Estimates from a network trained on simulations for materials that may not exist (not simulated directly).

We ran ML-r2SCAN meta-GGA on tetragonal Zr7Sc3Co6Pb intermetallic (space group P4mm) and found that its shear modulus G is 55 GPa.